crystal & theory & interface dipole [eV] \\
\hline
hexagonal Si3N4 (10-10) on GeHf2N4 (100) [Pn-3m], lattice match 2 & ML-r²SCAN+rVV10 & 1.0 \\
NaF (100) on HfGeO4 (001) & ML-r²SCAN+rVV10 & -2.1 \\
TaO2 (110) on KTbS2 (10-14) & ML-r²SCAN+rVV10 & 0.9 \\
P63/mmc BN(0001) on P4/nmm NdOCl(001) & ML-r²SCAN+rVV10 & -0.2 \\
PrHg (110) on Cu2ZnSnS4 (001), lattice match 3 & ML-r²SCAN+rVV10 & -1.4 \\
MoSi2 (110) on CsCl (110) & ML-r²SCAN+rVV10 & 1.6 \\
BaMoO4 (001) on Ca2Si (001) & ML-r²SCAN+rVV10 & 0.2 \\
Nb (100) on Rb2S (111) & ML-r²SCAN+rVV10 & 3.2 \\
La3TaO7 (001) on CaGa4O7 (100) & ML-r²SCAN+rVV10 & -1.2 \\
CaSnF6 (01-12) on Ba3P2O8 (0001) & ML-r²SCAN+rVV10 & 0.4 \\
NbRu (101) on SrH2 (100) & ML-r²SCAN+rVV10 & 1.6 \\
MoP (10-10) on Ag2BaGeS4 (100) & ML-r²SCAN+rVV10 & 0.6 \\